Rough figures, taken from calculations and perturbed at random.

Note on aluminum occupying germanium or silicon sites at the interface of silicon grown on (001)-oriented Si0.75Ge0.25 (1.66×10¹⁴ per cm²) (remark: the alloy is an ordered stand-in): energy change on moving the impurity from bulk silicon to the interface with approximate r2SCAN is -0.19 eV.
Using approximate HSE06, we find that the dopant energy at the interface relative to that in bulk InP for an interstitial fluorine atom at the interface of In0.5Ga0.5As grown on (001)-oriented InP (1.43×10¹⁴ per cm²) is -0.18 eV.
Here the energy change on moving the impurity from bulk silicon to the interface for Cu in an interfacial interstitial site of the Ge-on-Si(111) heterostructure (1.95×10¹⁴ per cm²) (remark: another sort of site lies lower) is given by approximate r2SCAN as 0.0 eV.
Using approximate r2SCAN, we find that the energy change on moving the impurity from bulk germanium to the interface for Te in place of Ge or Si at the interface of Ge on Si(001) (0.84×10¹⁴ per cm²) is about -0.21 eV.
For the energy change on moving the impurity from bulk silicon to the interface for S substituting for Ge or Si at the Ge/Si(110) heterointerface (1.59×10¹⁴ per cm²), the approximate HSE06 value is about -0.4 eV.
Turning to P substituting for Ge or Si at the Ge/Si(110) heterointerface (1.59×10¹⁴ per cm²), the approximate HSE06 energy change on moving the impurity from bulk germanium to the interface amounts to about -0.02 eV.
The approximate r2SCAN data give the energy change on moving the impurity from bulk silicon to the interface for zinc occupying germanium or silicon sites at the interface of silicon grown on (001)-oriented Si0.75Ge0.25 (0.83×10¹⁴ per cm²) (remark: the alloy is an ordered stand-in) as -0.25 eV.
For Tl substituting for Ge or Si at the Ge/Si(001) heterointerface (1.69×10¹⁴ per cm²), the energy change on moving the impurity from bulk silicon to the interface at the approximate HSE06 level of theory is about -0.52 eV.
